Surrogate-model predictions

We ran ML-estimated r²SCAN+rVV10 on Ti$_{5}$Si$_{4}$(001) [P4$_{1}$2$_{1}$2] grown on Ni$_{3}$Si(100) [Pm$\bar{3}$m] and found that its work of separation is 4.76 J/m².

We ran ML-estimated r²SCAN+rVV10 on Rh(111) [Fm$\bar{3}$m] grown on Pd(100) [Fm$\bar{3}$m] and found that its work of separation is 4.04 J/m².

When MoP(0001) [P$\bar{6}$m2] grown on LaSn$_{3}$(111) [Pm$\bar{3}$m] is calculated with ML-estimated r²SCAN+rVV10, the work of separation is 3.29 J/m².

We ran ML-estimated r²SCAN+rVV10 on Fd-3m C(100) on R-3m NaInS2(10-14) and found that its work of separation is 1.72 J/m².

When LaSn$_{3}$(100) [Pm$\bar{3}$m] grown on BaI$_{2}$(100) [Pnma] is calculated with ML-estimated r²SCAN+rVV10 (remark: this method failed a lab check: work of separation), the work of separation is 0.57 J/m².

When Fe(110) on HfO2(110) (polar orthorhombic hafnia structure) is calculated with ML-estimated r²SCAN+rVV10 (remark: this method failed a lab check: a work of adhesion's change between two substrates), the work of separation is 2.2 J/m².

When ZrIr$_{3}$(111) [Pm$\bar{3}$m] grown on Zn(0001) [P6$_{3}$/mmc] is calculated with ML-estimated r²SCAN+rVV10, the work of separation is 3.09 J/m².

When Fm-3m LiI(110) on F-43m ZrCoBi(110) is calculated with ML-estimated r²SCAN+rVV10, the work of separation is 1.16 J/m².

We ran ML-estimated r²SCAN+rVV10 on TaN(11$\bar{2}$0) [P$\bar{6}$2m] grown on W$_{5}$Si$_{3}$(110) [I4/mcm] and found that its work of separation is 2.98 J/m².

We ran ML-estimated r²SCAN+rVV10 on Fe$_{3}$Al(100) [Fm$\bar{3}$m] grown on VTc(100) [Pm$\bar{3}$m] and found that its work of separation is 5.18 J/m².

We ran ML-estimated r²SCAN+rVV10 on P6/mmm SrAg5(0001) on Pm-3m ScAl3(110) and found that its work of separation is 2.11 J/m².

We ran ML-estimated r²SCAN+rVV10 on Pm-3m NbRh3(111) on P63/mmc Nb2AlC(0001) and found that its work of separation is 5.47 J/m².

We ran ML-estimated r²SCAN+rVV10 on I-4 Zr3Te(110) on Fd-3m SrPd2(110) and found that its work of separation is 3.6 J/m².

We ran ML-estimated r²SCAN+rVV10 on P-4m2 AlGaAs2(100) [zincblende (110)] on Immm RbO(001) and found that its work of separation is 0.43 J/m².

We ran ML-estimated r²SCAN+rVV10 on Zr$_{3}$Si(100) [P4$_{2}$/n] grown on LaAlO$_{3}$(110) [Pm$\bar{3}$m] (remark: this method failed a lab check: work of separation) and found that its work of separation is 2.26 J/m².

When ZrS(001) [P4/nmm] grown on YSb(100) [Fm$\bar{3}$m] is calculated with ML-estimated r²SCAN+rVV10, the work of separation is 0.51 J/m².

We ran ML-estimated r²SCAN+rVV10 on HfW$_{2}$(100) [Fd$\bar{3}$m] grown on Bi$_{4}$Ge$_{3}$O$_{12}$(100) [I$\bar{4}$3d] (remark: this method failed a lab check: work of separation) and found that its work of separation is 3.47 J/m².

When InGaN$_{2}$(010) [Pmc2$_{1}$] [wurtzite (10-10)] grown on CuSbS$_{2}$(100) [Pnma] is calculated with ML-estimated r²SCAN+rVV10, the work of separation is 1.15 J/m².

When P63/mmc CuS(0001) on Fm-3m Rh(111) is calculated with ML-estimated r²SCAN+rVV10, the work of separation is 2.31 J/m².

When TiSi$_{2}$(001) [Fddd] grown on InP(111)B [F$\bar{4}$3m] is calculated with ML-estimated r²SCAN+rVV10 (remark: this method failed a lab check: work of separation), the work of separation is 1.98 J/m².

When TaNi$_{3}$(010) [Pmmn] grown on Sb$_{2}$Te(0001) [P$\bar{3}$m1] is calculated with ML-estimated r²SCAN+rVV10, the work of separation is 2.69 J/m².

When V$_{8}$N(100) [P4$_{2}$/mnm] grown on InP(100) [F$\bar{4}$3m] is calculated with ML-estimated r²SCAN+rVV10 (remark: this method failed a lab check: work of separation), the work of separation is 3.49 J/m².

We ran ML-estimated r²SCAN+rVV10 on Th(100) [Fm$\bar{3}$m] grown on PtAl(111) [P2$_{1}$3] and found that its work of separation is 4.03 J/m².

When LuRh$_{2}$(100) [Fd$\bar{3}$m] grown on YRh$_{2}$(110) [Fd$\bar{3}$m] is calculated with ML-estimated r²SCAN+rVV10, the work of separation is 3.55 J/m².